At the ML-r2SCAN with HSE06's shift level, a-Sc-Al-Ba-O-N (cation ratio Sc:Al:Ba = 48:45:7, N/(N+O) = 0.5) (remark: a learned potential made the glass; this method failed a lab check) shows an estimated Tauc bandgap Eg of 3.66 eV.
At the ML-r2SCAN with HSE06's shift level, amorphous Ni79Hf21 oxide (remark: a learned potential made the glass; this method failed a lab check) shows an estimated Tauc bandgap Eg of 4.28 eV.
At the ML-r2SCAN with HSE06's shift level, a-SnNbOx (Sn:Nb = 54:46) (remark: a learned potential made the glass; this method failed a lab check) shows an estimated Tauc bandgap Eg of 3.79 eV.
At the ML-r2SCAN with HSE06's shift level, a-HfPbSiOx (Hf:Pb:Si = 64:31:5) (remark: a learned potential made the glass; this method failed a lab check) shows an estimated Tauc bandgap Eg of 3.72 eV.